ML estimates (not first-principles results):

When a vacant oxygen site in pyrochlore Lu2Mn2O7 (in the growth that favours it most) is calculated with ML-r²SCAN with HSE06 band edges (remark: further charges may be stable), the ΔHf (EF = E_VBM + Eg/2) is 0.47 eV. When Ba vacancy in BaGe2O5 (P-1) (in the growth that favours it most) is calculated with ML-r²SCAN with HSE06 band edges (remark: further charges may be stable), the ΔHf (EF = E_VBM + Eg/2) is 2.43 eV. We ran an ML model of the study of a defect (r²SCAN, against HSE06's band edges) on interstitial Zn in HfSiO4 (I41/amd) (remark: further charges may be stable) and found that its defect formation energy for a midgap Fermi level, minimized over the allowed atomic chemical potentials is 3.28 eV. We ran ML-r²SCAN with HSE06 band edges on nitrogen incorporated on the sulfur sublattice in TlTaS3 (Pnma, No. 62) (in the growth that favours it most) (remark: further charges may be stable) and found that its ΔHf (EF = E_VBM + Eg/2) is 1.64 eV.